crystal & theory & remark & VBO (In$_{0.5625}$Ga$_{0.4375}$P − In$_{0.1875}$Al$_{0.3125}$Ga$_{0.5}$As) [eV] \\
\hline
In0.5625Ga0.4375P/In0.1875Al0.3125Ga0.5As on In0.125Ga0.875P(110) & ML-HSE06 + spin-orbit coupling & this method failed a lab check & -0.38 \\